# ML estimates for known or invented materials (not calculations)

| Compound | Space group | System | Functional | Remark | Result |
|---|---|---|---|---|---|
| ZnS(001)/W interface | - | - | ML-r2SCAN | - | interfacial energy per unit area (γ_int) 2.0 J/m² |
| Ca3CuSb2O9 | P63/mmc | Sb–Cu antisite pair, charge: 0 | ML-r2SCAN | - | close anti-site pair energy 1.7 eV |
| yttrium nickel silicide YNiSi2 | Amm2 | - | ML-r2SCAN | - | estimated bandgap 0.0 eV |
| yttrium hafnium nitride Y2HfN3 | P63/mmc | (0001) facet | an ML model of the study of adsorption in HSE06 (starting from r2SCAN's structures) | - | E_ads of CO (HSE06) -2.1 eV |
| Cr5B3 | I4/mcm | (001) surface | an ML model of the study of adsorption in HSE06+D4 (starting from r2SCAN's structures) | - | energy change on chlorine adsorption using the HSE06 hybrid functional with Grimme's D4 dispersion -2.7 eV |
| monolayer ZrS3 on 1T-TaSe2 | - | - | ML-r2SCAN+rVV10 with HSE06 band edges | this method failed a lab check | Ec − EF at the interface 0.4 eV |
| HgTeSe2 | P-1 | (01-1) facet | ML-r2SCAN+rVV10 | - | VBM depth below vacuum 5.3 eV |
| LiCuTe2S4 | I-42m | - | ML-r2SCAN | - | static dielectric constant κ 27 |
| ZnO/In0.0625Al0.9375N on Al0.25Ga0.75N(0001) | - | - | ML-HSE06 + spin-orbit coupling | this method failed a lab check | conduction band step from ZnO to In0.0625Al0.9375N 1.4 eV |
| zinc aluminum zirconium nitride ZnAl2ZrN4 | Pmn21 | - | ML-r2SCAN | without LO-TO splitting | top zone-centre optical mode 781 cm^-1 |
| 1L-GaSe contacted by CuZn(110) | - | - | ML-r2SCAN+rVV10 with HSE06 band edges | this method failed a lab check | Ec − EF at the interface 1.0 eV |
| Y3Cu5 | Fdd2 | - | ML-r2SCAN | - | incompressibility 80 GPa |
| Ag3HgGeAu3Se6 | Cc | - | ML-r2SCAN | - | ε_elec from r2SCAN 10 |
| NiGe(101) [Pnma] on top of Ni3Sn4(20-1) [C2/m], coincidence cell 2 | - | - | ML-r2SCAN+rVV10 | this method failed a lab check | work of separation W_sep 2.5 J/m² |
| HfSnSe4 | Cmc21 | - | ML-r2SCAN+rVV10 | - | κL (avg., isotopically pure, 300 K, r2SCAN-BTE) 4 W/mK |
| BiScxIn1−xO3 (x = 0.75)/PbSnxTi1−xO3 (x = 0.25) heterojunction, strained to BiSc0.75In0.25O3 (001) | - | - | an ML model of a dielectric-dependent hybrid + spin-orbit coupling | this method failed a lab check | conduction band step from BiSc0.75In0.25O3 to PbSn0.25Ti0.75O3 -0.9 eV |